These calculated values have been blurred a little, so none is exact.

The CBO (In₀.₃₁₂₅Ga₀.₆₈₇₅As₀.₅P₀.₅ relative to GaAs) obtained with approximate HSE06 with spin–orbit coupling for the GaAs/In₀.₃₁₂₅Ga₀.₆₈₇₅As₀.₅P₀.₅ interface, coherently strained to (001)-oriented GaAs is about 0.3 eV.
With the approximate r²SCAN+rVV10 with HSE06 band edges functional, the VBO (MoTeS relative to WSTe) for a WSTe/MoTeS van der Waals heterostructure (remark: unreliable, as it has next to no gap; this method failed a lab check: barrier for holes) works out to about -1.14 eV.
For the 3D migration barrier for Cu hopping between interstitial positions in cubic Y₂O₃ (#206, bixbyite, 1+ charge state) (remark: The test that the top is a first-order saddle didn't settle), the approximate HSE06 value is 1.3 eV.
For Mo hopping between interstitial positions in trigonal GeO₂ (#152, α-quartz, 2+ charge state, unpaired electrons: 2), the approximate r2SCAN Em (3D, upper bound) is about 1.66 eV.
For the metastable (3+/2+) defect level above the top of the valence band of a N–F defect pair (N_O–F_O) in anatase TiO₂, approximate HSE06 yields 2.36 eV.
In the approximate r2SCAN description of the GaAs/Ge(110) heterojunction with N replacing an interfacial Ge atom (1.46×10¹⁴ per cm²), the energy of an interstitial at the interface relative to the main interface site is about 0.0 eV.
Next is Sn for Si in plane 4 (site 1, with 4 Si as neighbours) at a contact of amorphous Pt0.50Si0.50 on Si, sample 3, where approximate r²SCAN (VASP, relaxed) puts the shift in the Schottky barrier for electrons at about 0.1 eV.
Based on approximate r2SCAN, the energy barrier for migration along [0 1 0] for P hopping between interstitial positions in monoclinic Ga₂O₃ (#12, β-phase, 5+ charge state) (remark: In r2SCAN a form with the displaced host atom further from the guest, or the host further rearranged, lies up to 0.2 eV below the lowest compact form) is estimated at about 1.95 eV.
The approximate r2SCAN prediction for the energy of the lowest-lying structure found with net charge -4 and pair distance 4.46 Å, referenced to the closest pair of a Mg–C defect pair (Mg_Hf–C_O) in ferroelectric orthorhombic HfO₂ is -0.39 eV.
